Surrogate-model predictions

1. NbIr (101) with a TiIr3 (110) overlayer: ML-predicted r2SCAN+rVV10 work of separation 5 J/m²
2. BeTe (110) with a Mo2N (001) overlayer: ML-predicted r2SCAN+rVV10 (remark: this method failed a lab check: work of separation) work of separation 1.2 J/m²